| Crystal | Symmetry | Method | Surface energy γ [J m⁻²] |
|---|---|---|---|
| Ca2MoO4(100) surface | Fd-3m, cubic | ML-r²SCAN | 0.9 |